SiSrO$_x$N$_y$ glass (Si:Sr = 77:23, O:N = 17:83) / ML-r²SCAN with HSE06's shift (remark: a learned potential made the glass; this method failed a lab check) / predicted optical band gap (Tauc): 4.34 eV
Ta$_{0.58}$Ba$_{0.32}$Hf$_{0.1}$O$_{1.97}$ glass / ML-r²SCAN with HSE06's shift (remark: a learned potential made the glass; this method failed a lab check) / predicted optical band gap (Tauc): 5.08 eV
amorphous Fe61Ca39 oxynitride with 9% N / ML-r²SCAN with HSE06's shift (remark: a learned potential made the glass; this method failed a lab check) / predicted optical band gap (Tauc): 3.86 eV
amorphous Al50Si29B21 oxide / ML-r²SCAN with HSE06's shift (remark: a learned potential made the glass; this method failed a lab check) / predicted optical band gap (Tauc): 6.47 eV
LaHfO$_x$N$_y$ glass (La:Hf = 83:17, O:N = 82:18) / ML-r²SCAN with HSE06's shift (remark: a learned potential made the glass; this method failed a lab check) / predicted optical band gap (Tauc): 3.33 eV
amorphous Zr33Ge33Hf30Ta4 oxide / ML-r²SCAN with HSE06's shift (remark: a learned potential made the glass; this method failed a lab check) / predicted optical band gap (Tauc): 5.18 eV
amorphous Si48P20La16Nb16 oxide / ML-r²SCAN with HSE06's shift (remark: a learned potential made the glass; this method failed a lab check) / predicted optical band gap (Tauc): 4.78 eV
Ge$_{14}$S$_{86}$ glass / ML-r²SCAN with HSE06's shift (remark: a learned potential made the glass; this method failed a lab check) / predicted optical band gap (Tauc): 2.45 eV